# Learned estimates of DFT results

At the ML-r2SCAN+rVV10 with HSE06 band edges level, an interstitial F atom (Fᵢ) in P₂Pd₃S₈ (P-3m1, trigonal) (in the growth limit that most favours this defect) (remark: further charges may be stable) shows a defect formation energy with EF halfway between the VBM and CBM of 1.27 eV.

At the ML model of the study of a defect (r2SCAN, against HSE06's band edges) level, interstitial H in Ga2O3 (C2/m) (remark: further charges may be stable) shows a defect formation energy at mid-gap under the most favorable growth conditions of -0.04 eV.

According to ML-r2SCAN+rVV10 with HSE06 band edges, S substituting for As (S_As) in ordered Be₃As₀.₅P₁.₅ (P-3m1, trigonal) (in the growth limit that most favours this defect) (remark: further charges may be stable) has a defect formation energy with EF halfway between the VBM and CBM of 0.83 eV.

At the ML-r2SCAN with HSE06 band edges level, an Y interstitial (Yᵢ) in NaS₂Y (R-3m, rhombohedral) (in the growth limit that most favours this defect) (remark: further charges may be stable) shows a defect formation energy with EF halfway between the VBM and CBM of 0.88 eV.